Calculated results with some random noise added

- BN (space group F-43m), C on B's site next to C on B's site: approximate hybrid DFT (HSE06) binding energy of the complex (energy cost of separating the pair) for C_B′ + C_B• -> (C_B–C_B)× 1.43 eV
- HfO2 (space group P21/c), In migration by the interstitial mechanism, monoclinic, charge +3: approximate hybrid DFT (HSE06) migration energy barrier E_m parallel to the (1̄ 0 2) plane 2.49 eV
- alpha-quartz SiO₂, complex of substitutional Sn on the Si site and substitutional F on the O site: approximate hybrid DFT (HSE06) (remark: the host may rearrange around F_O(0)) binding energy of the complex (energy cost of separating the pair) for neutral pair from neutral constituents 2.56 eV
- rhombohedral LaAlO₃ (space group No. 167), complex of substitutional Sr on the La site and substitutional Hf on the Al site: approximate hybrid DFT (HSE06) binding energy of the complex (energy cost of separating the pair) for Fermi energy at the valence band edge 0.41 eV
- diamond cubic Si (space group No. 227), complex of a substitutional Te atom and a substitutional Sb atom: approximate hybrid DFT (HSE06) transition level ε(0/+) measured from the VBM 1.4 eV
- monoclinic ZrO₂ (space group No. 14), complex of substitutional Y on the Zr site and substitutional La on the Zr site: approximate hybrid DFT (HSE06) binding energy of the complex (energy cost of separating the pair) for La_Zr′ + Y_Zr′ -> (La_Zr–Y_Zr)′′ 0.05 eV
- Hf1 O4 Zr1 (space group No. 7), complex of a missing Zr atom and substitutional W on the Hf site, modeled as an ordered alloy: approximate hybrid DFT (HSE06) (remark: some electrons of W_Hf–v_Zr(-7) may be the host's own; W_Hf–v_Zr(-7) may not be converged; some electrons of W_Hf–v_Zr(-8) may be the host's own; W_Hf–v_Zr(-8) may not be converged; the host may rearrange around W_Hf–v_Zr(-8); a level of W_Hf–v_Zr may be missing) transition level ε(8−/7−) measured from the VBM 5.64 eV
- α-Al₂O₃, complex of substitutional Zr on the Al site and substitutional C on the O site: approximate hybrid DFT (HSE06) (remark: C_O–Zr_Al(-2) is lower with its parts further apart; C_O–Zr_Al(-2) has rearranged away from the named sites; the host may rearrange around C_O–Zr_Al(-2)) binding energy of the complex (energy cost of separating the pair) for C_O′′ + Zr_Al× -> (C_O–Zr_Al)′′ 0.39 eV
- 2H-WS₂, complex of substitutional O on the S site and substitutional Cl on the S site: approximate hybrid DFT (HSE06) binding energy of the complex (energy cost of separating the pair) for Cl_S× + O_S× -> (Cl_S–O_S)× -0.14 eV
- 4H-SiC, complex of substitutional S on the C site and substitutional B on the C site: approximate hybrid DFT (HSE06) binding energy of the complex (energy cost of separating the pair) for B_C′ + S_C× -> (B_C–S_C)′ 0.1 eV
- beta-Si₃N₄ (space group No. 176), complex of substitutional Ti on the Si site and substitutional C on the N site: approximate hybrid DFT (HSE06) binding energy of the complex (energy cost of separating the pair) for neutral pair from neutral constituents -0.91 eV
- rutile GeO₂ (space group No. 136), diffusion of interstitial N, 1- charge state: approximate DFT (r2SCAN) migration barrier for 3D diffusion 1.96 eV
- wurtzite GaN (space group No. 186), complex of an interstitial Be atom and substitutional Cd on the Ga site: approximate hybrid DFT (HSE06) binding energy of the complex (energy cost of separating the pair) for neutral pair from neutral constituents 4.27 eV
- zircon-type HfSiO₄, complex of an interstitial H atom and substitutional Ti on the Hf site: approximate hybrid DFT (HSE06) transition level ε(2−/0) measured from the VBM 5.46 eV
- A-La₂O₃, complex of substitutional Y on the La site and substitutional Ge on the La site: approximate hybrid DFT (HSE06) (remark: Ge_La–Y_La(-1) has rearranged away from the named sites; the host may rearrange around Ge_La–Y_La(-1)) binding energy of the complex (energy cost of separating the pair) for Ge_La′ + Y_La× -> (Ge_La–Y_La)′ 0.01 eV
- beta-Ga₂O₃ (space group No. 12), complex of an interstitial H atom and a missing Ga atom: approximate hybrid DFT (HSE06) (remark: v_Ga–H_i(+2) can rearrange into a lower defect; the host may rearrange around v_Ga–H_i(+2); the host may rearrange around v_Ga–H_i(+1); v_Ga–H_i can rearrange into a lower defect) transition level ε(+/2+) measured from the VBM 0.65 eV